Estimates, from a fitted model

Columns: ML-estimated total thermal conductivity [W m⁻¹ K⁻¹]; ML-estimated bulk modulus [GPa]
Ca3Be6Au5O16F: 3.5 100
SnGeTe3: 1.2 28
Cs2Sm2Bi2Te7: 0.45 24
CoGe2: 33 140
Ni0.75Ca0.258Mg0.984Fe0.005Mn0.003C2O6: 5.6 120
AlSe3Ge: 2.1 41
Sr(HO)2: 8 32
Sn3CuAs4: 14 62
LaCd3Sb3: 1.5 45
LaAsS0.1Se1.9O: 1.3 51
Li2Y0.98LuTl0.02F8: 4.1 80
As7S12: 2.1 13
BaPO3: 2.6 57
CuIn1.7Sn0.3Se4 (Fd-3m): 1.5 51
TiIn2GeSe6: 0.70 36
TiHg2O4: 1.7 80
KAg2I3: 0.19 13
Al2Cd3Sb4: 2.2 48
Cd0.4Mn0.6Se: 2.1 51
SrAg4GeBi2Te8: 0.33 39
Ba2CaTe2Ru3O15: 2.3 100
NdAlTe3: 0.74 39
NiO1.34Te0.66: 16 90
MgBiI: 1.5 22